Surrogate-model predictions

I41md TaP(001) on Pm-3m NbRh3(100) / ML-r2SCAN+rVV10 / work of separation: 5.1 J m-2
fcc gold(111) on hexagonal Ru₇B₃(0001) / ML-r2SCAN+rVV10 / work of separation: 3.2 J m-2